Surrogate-model predictions

ML-estimated r2SCAN+rVV10 gives TiAl(101) (P4/mmm) grown on Li(111) (Im-3m) a work per unit area to separate the interface into two free surfaces of 1.77 J/m2.
ML-estimated r2SCAN+rVV10 gives P63/mmc Zn(0001) on R-3m Pt3Te4(0001) a work per unit area to separate the interface into two free surfaces of 0.69 J/m2.
ML-estimated r2SCAN+rVV10 predicts that PrPt₂(100) (Fd-3m) grown on NdTe(100) (Fm-3m) has a work per unit area to separate the interface into two free surfaces of 1.8 J/m2.
ML-estimated r2SCAN+rVV10 gives CuGaS₂(110) (I-42d) grown on Cu₃VS₄(110) (P-43m) a work per unit area to separate the interface into two free surfaces of 0.84 J/m2.
ML-estimated r2SCAN+rVV10 predicts that VIr₃(111) (Pm-3m) grown on FePt(101) (P4/mmm) has a work per unit area to separate the interface into two free surfaces of 4.94 J/m2.
ML-estimated r2SCAN+rVV10 predicts that CuS(0001) (P6₃/mmc) grown on AuZn(111) (Pm-3m) has a work per unit area to separate the interface into two free surfaces of 1.51 J/m2.
ML-estimated r2SCAN+rVV10 predicts that Sm₂O₂S(0001) (P-3m1) grown on Te₂O₅(001) (P2₁) has a work per unit area to separate the interface into two free surfaces of 1 J/m2.
ML-estimated r2SCAN+rVV10 gives BaSnO₃(100) (Pm-3m) grown on SrZrO₃(101) (Pnma) a work per unit area to separate the interface into two free surfaces of 3.11 J/m2.
ML-estimated r2SCAN+rVV10 predicts that Cu₂WS₄(001) (I-42m) grown on C(110) (Fd-3m) has a work per unit area to separate the interface into two free surfaces of 0.31 J/m2.
ML-estimated r2SCAN+rVV10 predicts that MoP₂(111) (Cmc2₁) grown on CuPN₂(100) (I-42d) (remark: this method failed a lab check: work of separation) has a work per unit area to separate the interface into two free surfaces of 2 J/m2.
ML-estimated r2SCAN+rVV10 predicts that MoO₂(101) (P4₂/mnm) grown on La₂Pd₂O₅(110) (P4₂/m) (remark: this method failed a lab check: work of separation) has a work per unit area to separate the interface into two free surfaces of 1.92 J/m2.
ML-estimated r2SCAN+rVV10 gives Ta₂C(0001) (P-3m1) grown on V(111) (Im-3m) a work per unit area to separate the interface into two free surfaces of 4.76 J/m2.